Surrogate-model predictions

With estimated HSE06, we obtain for a single O atom replacing Hf in the first coordination shell of an interstitial Cr atom in monoclinic HfO2 a binding energy in the neutral charge state of 3.62 eV.